At the ML-r2SCAN meta-GGA level, NaCuHgHfO4 (space group P2/c) shows an electronic permittivity of 4.51. According to ML-HSE06 hybrid DFT, CaCdW2O8 (space group I-4) has an electronic permittivity of 3.76. At the ML-r2SCAN meta-GGA level, BaMgGe2Sb4O12 (space group P-1) shows an electronic permittivity of 3.80. At the ML-HSE06, on the structure from r2SCAN level, PdBi2O4 (space group P42/mbc) shows an electronic permittivity of 5.30. According to ML-r2SCAN meta-GGA, InF3 (space group Fd-3m) has an electronic permittivity by r2SCAN of 2.00. At the ML-r2SCAN meta-GGA level, ScAsO4 (space group C2) shows an electronic permittivity by r2SCAN of 3.19. At the ML-HSE06, on the structure from r2SCAN+D4 level, Ca2MgUS6 (space group R-3m) shows an electronic permittivity in HSE06 of 5.78. At the ML-HSE06 hybrid DFT level, Ra2NdTaO6 (space group Fm-3m) shows an electronic permittivity of 4.14. At the ML-r2SCANh level, CsLu(O2)2 (space group I41/a) shows an electronic permittivity of 2.78. According to ML-r2SCAN and r2SCAN+rVV10, Ga7Se10 (space group R32) has an electronic permittivity of 6.51. At the ML-HSE06 hybrid DFT level, ReOsAlSi2 (space group P21) shows an electronic permittivity of 17.6. According to ML-r2SCAN+U and HSE06, NaLiNiGeO4 (space group I-42m) has an electronic permittivity of 3.12. At the ML-HSE06 hybrid DFT level, Ra3BeRhO6 (space group R-3c) shows an electronic permittivity of 4.65. According to ML-r2SCAN+U and HSE06, Ba3PbNiO6 (space group R-3c) has an electronic permittivity of 4.29. According to ML-HSE06 hybrid DFT, TiS2 (space group Fmm2) has an electronic permittivity of 11.8. According to ML-r2SCAN and r2SCAN+rVV10, SrSb2F12 (space group P-1) has an electronic permittivity of 2.18. According to ML-HSE06 hybrid DFT, ScCrO4F (space group C2/m) has an electronic permittivity of 3.39. According to ML-r2SCAN and PBEsol+U, Ga2Te5 (space group C2/m) has an electronic permittivity of 14.1. At the ML-HSE06 hybrid DFT level, K2O2H2SeCl4 (space group Cmc21) shows an electronic permittivity of 2.96. At the ML-HSE06 hybrid DFT level, MnV(PO4)2 (space group P21/m) shows an electronic permittivity of 3.73. According to ML-PBE0, Mg3ZrTi2Si3O15 (space group C2/c) has an electronic permittivity of 3.43. According to ML-HSE06 hybrid DFT, NaCd2H3Se2O10 (space group C2/m) has an electronic permittivity of 2.77. At the ML-r2SCAN meta-GGA level, Al3AgO5 (space group P1) shows an electronic permittivity of 3.46. At the ML-HSE06 hybrid DFT level, BaCu3V2O8(OH)2 (space group C2/m) shows an electronic permittivity of 3.87.